# Machine-learning estimates

With ML-r2SCAN+rVV10, we obtain for AcNaCs₂Cl₆ (space group P2₁/c, monoclinic) a hole eff. mass of 7.1 m_0.